Estimates, from a fitted model

Columns: ML-estimated modulus of compression [GPa]; ML-estimated Debye temperature Θ_D [K]
IPPbO₂ is 35, 184
VTiLa₂N₆ (#14) is 150, 456
Ca3S2(SnO4)3 is 69, 363
Fe₃Zn is 130, 381
SmYbO₃ is 150, 395
Nd1.99Pr0.01O3 is 140, 351
ORu (#62) is 260, 463
Ge2Te3 is 24, 149
Mo₃W₂K₂O₁₆ is 57, 301
GaBi₂Se is 38, 148
RbBC₄O₄ is 25, 305
B₄Sb₂O₉ is 34, 363
CuGe₂Bi₃ is 50, 165
Co₂Zn₂YC is 130, 382
GaClO is 32, 280
PbBr₂O₆ (#4) is 23, 192